A fitted model's guesses for real and hypothetical materials (not calculations)

Calculations on the (001) surface of K2AgAs (Cmcm) with an ML model of the study of adsorption in HSE06+D4 (starting from r²SCAN's structures) yield an adsorption energy of H by HSE06+D4 of 0.43 eV.
With ML-r²SCAN with hybrid band edges, we obtain for amorphous Sm0.8Y0.2O1.5 on Si (remark: a learned potential made the glass; this method failed a lab check; 4f levels left out) an electron barrier of 1.53 eV.
With an ML model of a dielectric-dependent hybrid + SOC, we obtain for the junction between β-Al0.5In0.25Ga1.25O3 and β-Ga0.75Al1.25O3 on β-Al1.5In0.25Ga0.25O3(001) (remark: this method failed a lab check) an electron barrier from the first layer into the second of 1.00 eV.
Calculations on Bi and Ge on each other's sites in LaNiBi4Ge2 (No. 166) (charge: 0) with ML-r2SCAN yield an energy to exchange two nearby atoms of 0.21 eV.
Calculations on a (110) slab of K2CdSi2O8·2H2O (No. 2) (from the bulk band edges) with ML-r2SCAN yield an ionization potential of 5.76 eV.
With ML-r²SCAN+rVV10, we obtain for CsLi2AcSb2 (P-3m1) a hole mass of 0.49 m_e.
Calculations on KMg4(AsO4)3 (P-1) with ML-r2SCAN yield a bulk modulus of 83 GPa.
Calculations on Se2O3P (Pn-3m) with ML-r2SCAN yield a bulk modulus of 30.1 GPa.